Surrogate-model predictions

ML-r²SCAN+rVV10 predicts that ErMg(110) with a Nb(110) overlayer has an ideal work of separation (W_sep) of 2.9 J m⁻².
ML-r²SCAN+rVV10 predicts that P4/mbm Hf3Ge2(110) on Fd-3m LiZn(110) has an ideal work of separation (W_sep) of 2.6 J m⁻².
ML-r²SCAN+rVV10 predicts that Ag(111) with a Ni3Si(111) overlayer has an ideal work of separation (W_sep) of 2.7 J m⁻².
ML-r²SCAN+rVV10 predicts that Sr3BiN(110) with a bcc W(110) overlayer (remark: this method failed a lab check: work of separation) has an ideal work of separation (W_sep) of 1 J m⁻².
ML-r²SCAN+rVV10 predicts that HfSi2(001) with a Gd2BiO2(101) overlayer has an ideal work of separation (W_sep) of 1.5 J m⁻².
ML-r²SCAN+rVV10 predicts that LaZn5(10-10) with a Ni3C(01-12) overlayer has an ideal work of separation (W_sep) of 3.4 J m⁻².
ML-r²SCAN+rVV10 gives monoclinic Al2O3(100) with a MgB4(001) overlayer an ideal work of separation (W_sep) of 0.9 J m⁻².
ML-r²SCAN+rVV10 predicts that a film of NiAl(110) on KTaO3(110) (remark: this method failed a lab check: a work of adhesion's change between two substrates) has a separation work of 0.9 J m⁻².
ML-r²SCAN+rVV10 predicts that FeNi3(110) with a Nb5Se4(100) overlayer has an ideal work of separation (W_sep) of 2.5 J m⁻².
ML-r²SCAN+rVV10 gives Ca3PN(110) with a NdPt2(110) overlayer (remark: this method failed a lab check: work of separation) an ideal work of separation (W_sep) of 1.9 J m⁻².
ML-r²SCAN+rVV10 gives Pm-3m TmTl(111) on Pm-3m TaIr3(111) an ideal work of separation (W_sep) of 3.4 J m⁻².
ML-r²SCAN+rVV10 predicts that Na(111) with a TaO2(100) overlayer has an ideal work of separation (W_sep) of 0.9 J m⁻².
ML-r²SCAN+rVV10 predicts that a film of Zn(0001) on Al-ended AlB2(0001) (remark: this method has passed no lab check, and failed one on pairs that react) has a separation work of 1.3 J m⁻².
ML-r²SCAN+rVV10 predicts that a film of Ir(001) on W-ended W2B(001) (remark: this method has passed no lab check, and failed one on pairs that react) has a separation work of 7.1 J m⁻².
ML-r²SCAN+rVV10 gives BaSiF6(11-20) with a ZnSe(110) overlayer an ideal work of separation (W_sep) of 0.2 J m⁻².
ML-r²SCAN+rVV10 gives GaSb(110) with a TbZn(110) overlayer (remark: this method failed a lab check: work of separation) an ideal work of separation (W_sep) of 1.7 J m⁻².